Estimated by a model fitted to DFT

Formula; Method; Remark; Result
Pm-3m niobium monoxide (100) covered by I4/mcm pentavanadium trisilicide (100); ML-r2SCAN+rVV10; -; work of separation (WoS) 4.14 J/m^2
R-3c Cr2O3(0001) on F-43m CdS(111)A; ML-r2SCAN+rVV10; -; work of separation (WoS) 1.01 J/m^2
Pm-3m VIr3(111) covered by Cmcm scandium monosilicide (010); ML-r2SCAN+rVV10; -; work of separation (WoS) 3.52 J/m^2
Pm-3m ScRh3(111) on P63/mmc ZrNi3(0001); ML-r2SCAN+rVV10; -; work of separation (WoS) 4.79 J/m^2
P-3m1 AgScSe2(10-12) covered by P63/mmc lanthanum(0001); ML-r2SCAN+rVV10; this method failed a lab check: work of separation; work of separation (WoS) 2 J/m^2
I4/m Ti5Te4(110) covered by Pnma platinum silicide (011); ML-r2SCAN+rVV10; -; work of separation (WoS) 1.09 J/m^2
Im-3m sodium(110) covered by I41md tantalum arsenide (103); ML-r2SCAN+rVV10; -; work of separation (WoS) 1.18 J/m^2
Pb(111) on Al-ended Nb2AlC(0001) (211 MAX structure); ML-r2SCAN+rVV10; this method has passed no lab check, and failed one on pairs that react; interfacial cleavage energy 1.59 J/m^2
Fd-3m carbon(110) covered by P63/mmc vanadium aluminum carbide (0001); ML-r2SCAN+rVV10; this method failed a lab check: work of separation; work of separation (WoS) 6.32 J/m^2
Fm-3m tin telluride (100) covered by P42/ncm gold(I) iodide (001); ML-r2SCAN+rVV10; -; work of separation (WoS) 0.25 J/m^2
lanthanum(001)–TiSi-terminated Mn5Si3-structured pentatitanium trisilicide (10−11) interface; ML-r2SCAN+rVV10; this method has passed no lab check, and failed one on pairs that react; interfacial cleavage energy 2.62 J/m^2
AgMg(110)–MnP-structured nickel monosilicide (111) interface; ML-r2SCAN+rVV10; this method has passed no lab check, and failed one on pairs that react; interfacial cleavage energy 2.33 J/m^2